Surrogate-model predictions

ML-estimated r2SCAN+rVV10 gives the CsCl-type VTc (100)/tetragonal WSi2 (001) interface a work of separation (WoS) of 5.05 J/m^2.
ML-estimated r2SCAN+rVV10 predicts that the Sr (111)–Nb2O5 (100) (B-type pentoxide structure) interface (remark: this method failed a lab check: a work of adhesion's change between two substrates) has an interfacial cleavage energy of 1.99 J/m^2.
ML-estimated r2SCAN+rVV10 predicts that the β-Co (100)/orthorhombic K2PtS2 (001) interface (remark: this method failed a lab check: work of separation) has a work of separation (WoS) of 0.38 J/m^2.
ML-estimated r2SCAN+rVV10 predicts that the cubic YSb (100)/cubic Laves phase LuIr2 (111) interface has a work of separation (WoS) of 2.62 J/m^2.
ML-estimated r2SCAN+rVV10 predicts that the cubic LaS (100)/cubic GaAs (110) interface (remark: this method failed a lab check: work of separation) has a work of separation (WoS) of 1.15 J/m^2.
ML-estimated r2SCAN+rVV10 predicts that the tetragonal Ti4O5 (101)/cubic Co2MnSi (211) interface has a work of separation (WoS) of 3.5 J/m^2.
ML-estimated r2SCAN+rVV10 predicts that the monoclinic Nb2Se (001)/cubic HfRu (100) interface has a work of separation (WoS) of 2.9 J/m^2.
ML-estimated r2SCAN+rVV10 predicts that the hexagonal NiSb (10-11)/AlB2-type ThNi2 (10-10) interface has a work of separation (WoS) of 3.11 J/m^2.
ML-estimated r2SCAN+rVV10 gives the monoclinic Ni3Sn4 (100)/oP10-CrB4 (101) interface a work of separation (WoS) of 2.69 J/m^2.
ML-estimated r2SCAN+rVV10 predicts that the hexagonal Sm (0001)/orthorhombic LaGaO3 (110) interface (remark: this method failed a lab check: work of separation) has a work of separation (WoS) of 2.31 J/m^2.
ML-estimated r2SCAN+rVV10 predicts that the trigonal Cs2PtC2 (10-10)/tetragonal AgAlS2 (103) interface has a work of separation (WoS) of 0.65 J/m^2.
ML-estimated r2SCAN+rVV10 gives the cubic SrTl (100)/tetragonal BaTiO3 (100) interface (remark: this method failed a lab check: work of separation) a work of separation (WoS) of 2.81 J/m^2.
ML-estimated r2SCAN+rVV10 gives the double perovskite Ca3WO6 (10-1)/cubic Ba2MgWO6 (110) interface a work of separation (WoS) of 2.69 J/m^2.
ML-estimated r2SCAN+rVV10 gives the tetragonal W2B (211)/orthorhombic YGe (010) interface a work of separation (WoS) of 3.53 J/m^2.
ML-estimated r2SCAN+rVV10 predicts that Cmcm HfSi2(010) on Cmcm La3TaO7(001) (remark: this method failed a lab check: work of separation) has a work of separation (WoS) of 2.42 J/m^2.
ML-estimated r2SCAN+rVV10 predicts that the TiO2 (100) [P42/mnm]/trigonal La2O3 (01-11) interface has a work of separation (WoS) of 1.18 J/m^2.
ML-estimated r2SCAN+rVV10 gives P63/mmc Cr2AlC(0001) on Pnma NiSi(111) a work of separation (WoS) of 4.92 J/m^2.
ML-estimated r2SCAN+rVV10 predicts that the L12 VRh3 (100)/body-centered cubic Ra (110) interface has a work of separation (WoS) of 2.24 J/m^2.
ML-estimated r2SCAN+rVV10 predicts that the tetragonal ZrSiSe (001)/cubic Yb (100) interface has a work of separation (WoS) of 1.77 J/m^2.
ML-estimated r2SCAN+rVV10 gives P4/mmm Sr2Nb5O9(001) on Fm-3m Au(111) a work of separation (WoS) of 1.62 J/m^2.
ML-estimated r2SCAN+rVV10 predicts that Pnma Pd3B(110) on P6/mmm ThIr5(11-21) has a work of separation (WoS) of 4.09 J/m^2.
ML-estimated r2SCAN+rVV10 predicts that the rhombohedral B (11-20)/cubic Ca3SnO (100) interface has a work of separation (WoS) of 1.25 J/m^2.
ML-estimated r2SCAN+rVV10 gives P4/mmm TiAl(101) on Pmc21 AlGaN2(100) [wurtzite (11-20)] (remark: this method failed a lab check: work of separation) a work of separation (WoS) of 2.69 J/m^2.
ML-estimated r2SCAN+rVV10 predicts that the Cu3Au-type NbIr3 (100)/cubic RuSi (110) interface (remark: this method failed a lab check: work of separation) has a work of separation (WoS) of 4.82 J/m^2.